Estimated by a model fitted to DFT

| Formula | Space group | System | Theory | Remark | Result |
|---|---|---|---|---|---|
| zinc-blende CdTe | F-43m | cadmium in place of one tellurium atom paired with a C_i interstitial | surrogate HSE06 | shallow levels aren't counted | ε(+2/0) referenced to the valence band edge 0.99 eV |
| silicon | - | Au on Si's site next to interstitial N | ML-predicted HSE06 | shallow levels aren't counted | position of the +1/0 level above the VBM 0.13 eV |
| wurtzite ZnO | P63mc | Ca on the Zn sublattice and the Fe-on-Zn substitution on neighbouring sites | estimated HSE06 | shallow levels aren't counted | transition level above valence band (+1/0) 1.84 eV |
| 2H-MoS2 | P63/mmc | Al-on-Mo substitution in the first coordination shell of the Cr_i defect | ML-estimated HSE06 | shallow levels aren't counted | thermodynamic 0/-1 level above the valence band 0.53 eV |
| crystalline InGaZnO4, with Ga and Zn ordered in rows | - | Si_Zn-Co_i pair | estimated HSE06 | shallow levels aren't counted | transition level above valence band (+4/+3) 1.28 eV |
| bixbyite In2O3 | Ia-3 | Ga on the In sublattice next to the As_In substitutional defect | ML-estimated HSE06 | shallow levels aren't counted | +2/0 thermodynamic level (from VBM) 2.33 eV |
| quartz-type GeO2 | - | complex of a C_O substitution and F replacing an O atom | ML-predicted HSE06 | shallow levels aren't counted | position of the +3/+1 level above the VBM 1.57 eV |
| monoclinic HfO2 | P21/c | nearest-neighbour configuration of one H atom in an interstitial position and a single Cr interstitial | surrogate HSE06 | shallow levels aren't counted | transition level above valence band (+4/+3) 1.88 eV |
| hafnon (HfSiO4) | - | Zn on Si's site next to interstitial C | ML-estimated HSE06 | shallow levels aren't counted | -2/-4 charge-state transition energy above the VBM 5.56 eV |
| zinc-blende GaAs | F-43m | Mg on the Ga sublattice immediately neighbouring Sr on the Ga sublattice | estimated HSE06 | shallow levels aren't counted | -1/-2 thermodynamic level (from VBM) 0.48 eV |
| germanium | - | Pd on the Ge sublattice paired with a single F interstitial at nearest-neighbour distance | estimated HSE06 | shallow levels aren't counted | transition level above valence band (+1/0) 0.08 eV |
| In0.5Ga0.5As, with In and Ga in alternate (001) planes (the real alloy is mostly random) | - | Sr on the In sublattice in the first coordination shell of Ca substituting for Ga | ML-HSE06 | shallow levels aren't counted | -1/-2 level relative to the VBM 0.3 eV |
| theta-Al2O3 | C2/m | In-on-Al substitution paired with interstitial K at nearest-neighbour distance | ML-HSE06 | shallow levels aren't counted | energy of the +1/-1 transition above the valence band top 5.87 eV |
| C (carbon) | Fd-3m | complex of a substitutional vanadium dopant and the vacancy | ML-estimated HSE | shallow levels aren't counted | transition level above valence band (-1/-2) 4.19 eV |
| Hf0.5Zr0.5O2 in hafnia's polar orthorhombic form, with Hf and Zr in alternate (001) planes | - | O_Zr-Si_Hf pair | ML-HSE06 | shallow levels aren't counted | thermodynamic charge transition level (+1/0) from the valence band 1.56 eV |
| h-BN | P63/mmc | 1NN complex of the C-on-B substitution with Mg occupying one B site | ML-HSE06 | shallow levels aren't counted | transition level above valence band (+1/0) 1.03 eV |
| alpha-quartz SiO2 | - | nearest-neighbor pair of germanium replacing a silicon atom and an arsenic atom occupying an oxygen site | ML-HSE06 | shallow levels aren't counted | transition level above valence band (+2/+1) 1.42 eV |
| bixbyite Y2O3 | - | missing Y atom paired with interstitial Na | estimated HSE06 | shallow levels aren't counted | +2/+1 charge-state transition energy above the VBM 0.55 eV |
| wurtzite AlN | - | Zr_Al-Cr_i pair | ML-estimated HSE06 | shallow levels aren't counted | energy of the 0/-1 transition above the valence band top 4.97 eV |
| 4H-SiC | - | As substituting for Si in the first coordination shell of a single Cd atom replacing C | estimated HSE06 | shallow levels aren't counted | (+2/+1) level measured from the valence band maximum 0.22 eV |
| rhombohedral LaAlO3 | - | Sr on La's site next to Y on Al's site | estimated HSE06 | shallow levels aren't counted | +2/+1 thermodynamic level (from VBM) 0 eV |
| rock-salt MgO | - | 1NN complex of a vacant Mg site with P occupying one O site | estimated HSE06 | shallow levels aren't counted | ε(0/-1) referenced to the valence band edge 2.4 eV |
| bixbyite Sc2O3 | - | Si on O's site next to Y on Sc's site | ML-HSE06 | shallow levels aren't counted | +4/+2 charge-state transition energy above the VBM 2.77 eV |
| wurtzite BeO | - | Li on Be's site next to S on O's site | estimated HSE06 | shallow levels aren't counted | +3/+2 level relative to the VBM 0.37 eV |